ML estimates for real and hypothetical materials (not simulated directly):

ML-r²SCAN+rVV10 predicts that Cu4Ge3ZrO12 (Pmm2) has a fractional change in magnetic moment per fractional change in volume of 0.07.
ML-r²SCAN+U predicts that rubidium cerium bromide (RbCe₂Br₇) (Pnma) has a fractional change in magnetic moment per fractional change in volume of -0.01.
ML-r²SCAN gives intermetallic V₆LaSn (Pm3̄) a fractional change in magnetic moment per fractional change in volume of 3.27.
ML-r²SCAN predicts that intermetallic ZrCrRh (Pnma) has a fractional change in magnetic moment per fractional change in volume of 1.17.
ML-r²SCAN predicts that manganese hafnium sulfide (Mn₂Hf₃S₈) (C2/m) has a fractional change in magnetic moment per fractional change in volume of 0.15.
ML-r²SCAN+U predicts that V₇CrSe₇F₂₃ (P4/mbm) has a fractional change in magnetic moment per fractional change in volume of 0.05.
ML-r²SCAN+rVV10 gives chromium tin vanadium telluride (Cr₂SnVTe₆) (R3) a fractional change in magnetic moment per fractional change in volume of 0.56.
ML-r²SCAN gives Fe₅Ni₂Ag₂Pd₂Pt (Amm2) a fractional change in magnetic moment per fractional change in volume of 0.36.
ML-r²SCAN+U predicts that magnesium iron cobalt oxide (Mg₃Fe₁₆CoO₂₂) (C2/c) has a fractional change in magnetic moment per fractional change in volume of 0.13.
ML-r²SCAN+U+rVV10 gives CuMn3O8 (R-3m) a fractional change in magnetic moment per fractional change in volume of 0.15.
ML-r²SCAN gives Zr4Cu3In (Pmm2) a fractional change in magnetic moment per fractional change in volume of 1.67.
ML-r²SCAN gives FeMn₂PN (C2/m) a fractional change in magnetic moment per fractional change in volume of 1.13.
ML-r²SCAN gives CuSiGaSe₃ (Cm) a fractional change in magnetic moment per fractional change in volume of 0.40.
ML-r²SCAN predicts that yttrium cobalt silicide (Y₂Co₃Si₅) (C2/c) has a fractional change in magnetic moment per fractional change in volume of 4.72.
ML-r²SCAN+U gives BaCo(SeO₄)₂ (R3̄) a fractional change in magnetic moment per fractional change in volume of -0.01.
ML-r²SCAN+rVV10 gives Ge2MoS7 (Pc) a fractional change in magnetic moment per fractional change in volume of 0.28.